Machine-learning estimates, not calculations

| formula | method | remark | work per unit area to separate the interface into two free surfaces [J/m^2] |
|---|---|---|---|
| Fm-3m LaSb(100) on P-6m2 MoP(10-10) | ML-r2SCAN+rVV10 | - | 1.48 |
| TaN(10-10) [P-62m]/ferroelectric orthorhombic ZrO2(110) interface | ML-r2SCAN+rVV10 | this method failed a lab check: work of separation | 3.49 |
| GaAs(110)/LaCuOS(102) interface | ML-r2SCAN+rVV10 | - | 0.84 |
| NiSi2(111)/TiSb2(112) interface | ML-r2SCAN+rVV10 | - | 1.52 |